Estimates, from a fitted model

# ML-estimated highest phonon frequency ω_max [cm⁻¹]; ML-estimated thermal conductivity [W/(cm K)]
RbLiMoO4 (lithium rubidium molybdate) is 934, 0.017
Ba3MnSnO6 is 623, 0.017
YCdRu is 233, 0.16
BaMg2S3 is 350, 0.020
SrCr4HgO8 is 725, 0.026
Nb2Te2O9 is 916, 0.018
NiC12 is 1524, 0.58
Sr2Zn0.7Ni0.3TeO6 is 766, 0.019
Eu4Ge2Se7 is 239, 0.012
SbAuSe is 200, 0.012
Sr0.6La0.4FeO3 is 638, 0.045
Sr3Zn2Ni4F18 is 541, 0.019
SrZnBO3F is 1380, 0.025
EuGd3Al3B4O16 is 1196, 0.049
Rb2CuSi4O10 is 1189, 0.027
TeMo is 253, 0.071
CuP (Pnma, No. 62) is 412, 0.14
Mo2Ni12Co7 is 284, 0.24
Ba6Se5S is 167, 0.031
Ca0.8Cd0.2Cl2 is 268, 0.013
CoFe4B2O10 is 1094, 0.060
SrLi2 (I4/mmm, No. 139) is 274, 0.32
Be0.85Zn0.15Al1.9917Cr0.0067Fe0.0016O4 is 922, 0.16
AlGaS3 is 498, 0.021
CsN6 is 2212, 0.017
CaGd2O4 is 620, 0.020
Sn0.98Ge0.02S2 is 350, 0.038
BiFe3(BO3)4 is 1289, 0.049
CoCrS3 is 387, 0.036
Na4ZnP2 is 389, 0.023
SmNbAs2O7 is 908, 0.014
CaIr0.4Pt0.6O3 is 674, 0.045